Estimates, from a fitted model

# ML-estimated Debye characteristic temperature [kelvin]; ML-estimated thermal conductivity [W/(m K)]
K3CuCPO7: 325 1.69
ScCu3: 333 58
Eu3Be26: 718 18.9
intermetallic Fe1.55Rh0.45: 372 38.6
iron barium nickel oxide FeBaNiO4 (space group I4/mmm, No. 139): 341 3.01
intermetallic YPt2Sn: 237 19.0
Ca10P5H15IO2: 396 1.98
barium rhodium carbide BaRh3C: 251 9.5
Zr2Ni0.21Fe0.79: 249 7.8
CaTa2P2: 320 8.2
B3BaH3O7: 394 1.97
K2Pd3S4: 183 2.24
niobium tungsten carbide Nb2WC2: 513 34.0
intermetallic MgSnPd: 265 51
intermetallic Y2Pt3: 241 14.0
intermetallic CaNaBi: 214 1.75
intermetallic Y5Bi24: 121 11.9
intermetallic EuRu2 (space group Fd-3m, No. 227): 215 12.8
intermetallic Ti3Rh (space group Pm-3n, No. 223): 255 10.3
As6Mg4Zn7: 297 1.98
intermetallic LaTiPt: 188 2.83
P7Rh3: 568 26.8
NdK3Sb4O12 (space group Im-3, No. 204): 487 2.86
intermetallic SrAu4Cd2 (space group I4/mmm, No. 139): 171 31.0
intermetallic ScCr4: 462 24.8
Cu2ZnSn0.67Ge0.33S4: 320 3.20
cerium zinc nickel silicide CeZnNi0.25Si0.75: 287 1.68
BaCo1.95Fe0.05Al9 (space group P6/mmm): 464 46.0
SiV4Se8: 275 1.41
F2: 157 2.33
yttrium cobalt aluminum phosphide YCoAl4P2: 486 17.9
strontium calcium manganese oxide Sr0.92Ca0.08MnO3: 516 2.96